Values estimated by a neural network.

Within ML-r2SCAN+rVV10, La3Y5Se8 in R-3m is found to have a shear modulus of 37 GPa. GePdSm in #62 was studied in ML-r2SCAN meta-GGA, where its shear modulus equals 48 GPa. IrO8Pd3 in #186 was studied in ML-r2SCAN meta-GGA, where its shear modulus equals 55 GPa. Within ML-r2SCAN meta-GGA, Ga2Sn3 in #139 is found to have a shear modulus of 12 GPa.